Formula & Space group & Method & Energy of the next same-spin conduction band above the lowest conduction band [eV] \\
\hline
CaMoBO5 & C2/c & ML-r2SCAN+U & 0.04 \\
C14H6ZnCuN2O8 & P2_1/c & ML-r2SCAN+rVV10 & 0.01 \\